ML-r2SCAN predicts that AsCrO$_{6}$Sr [P312, trigonal] has an energy separation to the next valence band of the same spin of 0.788 eV. ML-r2SCAN predicts that Mg$_{3}$MoN$_{4}$ [P1, triclinic] has an energy separation to the next valence band of the same spin of 0.050 eV. ML-r²SCAN+U predicts that CuMgSnVO6 [P21/c, monoclinic] has an energy separation to the next valence band of the same spin of 0.002 eV. ML-r²SCAN+U gives As$_{2}$Ga$_{9}$O$_{25}$V$_{4}$ [C2/m, monoclinic] an energy separation to the next valence band of the same spin of 0.154 eV. ML-r²SCAN+U gives CuF$_{4}$Ni [P2$_{1}$/c, monoclinic] an energy separation to the next valence band of the same spin of 0.024 eV. ML-r²SCAN+U predicts that AlAsMnO$_{5}$ [P2$_{1}$/c, monoclinic] has an energy separation to the next valence band of the same spin of 0.001 eV. ML-r2SCAN predicts that NaGd(SeO4)2 [P-1] has an energy separation to the next valence band of the same spin of 0.042 eV. ML-r²SCAN+U gives BaCoNpO$_{5}$ [C2/c, monoclinic] an energy separation to the next valence band of the same spin of 0.173 eV.